Neural-network predictions for real and hypothetical materials (not calculations):

According to ML-r2SCAN on a learned potential's paths, V(Lu) migration in lutetium niobium oxide (LuNbO4) [P2/c] (ion charge: 3, path: the easiest) has a migration energy barrier of 2.68 eV.

According to ML-r2SCAN on a learned potential's paths, oxygen hopping between interstitial positions in ZrO4C [Pbca] (ion charge: 2, path: the easiest) has a migration energy barrier of 0.67 eV.